Task: estimate the ML-r2SCAN result for Tl3Cr2AgSbF19 (space group P21).
Answer: gap slope with pressure -45 meV/GPa

Q: What does ML-r²SCAN+rVV10 give for ordered SrSe0.2S0.8 (space group C2/m)?
A: The gap slope with pressure is -43 meV/GPa.